Throughout this document, values are a machine-learned model's estimates of what the named functional would produce, not calculations or measurements. Some random noise has been added.

As for Zr occupying one Al site and one Mg atom in place of a host Al atom in adjacent positions in the AlN lattice, the complex binding energy (sum of the two neutral formation energies minus that of the neutral pair) with ML-HSE06 comes out at 4.7 eV.
The pair dissociation energy (energy needed to split the neutral pair into isolated neutral defects) that ML-HSE06 assigns to substitutional Cr on the Si site next to the Cr_Si substitutional defect in SiGe, ordered as zinc blende (the real alloy is random) is 0.5 eV.
At the ML-HSE06 level, the neutral-state binding energy for interstitial Pd and the W vacancy in adjacent positions in the WSe2 (P63/mmc) lattice is about 3.1 eV.
For a system consisting of substitutional Te at the plane of contact between NbGe2 and Si(110) (remark: an idealized interface), the ML-r2SCAN dopant segregation energy (best interface site relative to the semiconductor interior, negative if the interface is preferred) is -2.6 eV.
ML-HSE06 defect-pair binding energy (all species neutral, positive for attraction) for the 1NN complex of H substituting for P with interstitial Ru in InP: 2.4 eV.
For the pair dissociation energy (energy needed to split the neutral pair into isolated neutral defects) for a single Fe atom replacing Ge adjacent to the Ga_Ge substitutional defect in SiGe, the ML-HSE06 value is about 0.4 eV.
If ML-r2SCAN+rVV10 is used for Au(001) on B-ended aluminium diboride-type NbB2(0001) with C at a coverage of 2/3 ML between them (remark: this method has passed no lab check, and failed one on pairs that react), the resulting relaxed work of adhesion is 0.5 J/m2.
The short answer is that the ML-r2SCAN bulk-to-interface segregation energy for an interstitial Co atom where amorphous Zr0.9Al0.1O1.95 meets Si(001) (remark: an idealized interface; a learned potential made the glass) is -0.3 eV.
Density functional theory with ML-r2SCAN puts the work of separation (relaxed separated slabs minus the joined interface, per unit area, with the impurity on its preferred side) for Pd(111) on spinel-type MgAl2O4(001) with 8.4e14 N atoms per square centimetre between them (remark: not checked against measurements) at 0.0 J/m2.
Result for the first-neighbour pair formed by an interstitial Ag atom and an interstitial N atom in bixbyite Y2O3, ML-HSE06 level, neutral complex binding energy: 3.6 eV.
This section concerns BN (F-43m) with one Si atom in place of a host B atom sitting right next to an interstitial W atom, whose pair binding strength (energy by which the neutral pair lies below its separate neutral constituents) in ML-HSE06 is 1.0 eV.
